Estimates from a network trained on simulations for possibly hypothetical materials (not first-principles results):

NbO<sub>5</sub>P [Cc, monoclinic] by ML-DFT (r2SCAN) → bulk modulus 70 GPa
FeIn<sub>2</sub>O<sub>4</sub> [I4<sub>1</sub>/amd, tetragonal] by ML-r2SCAN+U (remark: without LO-TO splitting) → highest zone-center phonon 605 cm-1
Li2NiSn(PO4)2 [P21/m], Ni migration by the vacancy mechanism, charge: 2, path: the easiest by ML-HSE06 on a learned potential's paths → migration barrier 1.61 eV
monolayer BiOBr on Al(111) by ML-r2SCAN+rVV10 with HSE06 band edges (remark: this method failed a lab check) → electron barrier -0.36 eV